Approximate values from a learned model:

Formula, Symmetry, Case, Functional, Remark, Transition level ε(0/+1) measured from the VBM [eV]
TlGa7O12, "C2/m, No. 12", substitutional strontium on the gallium site, ML-DD-RSH-CAM, further charges may be stable, 1.42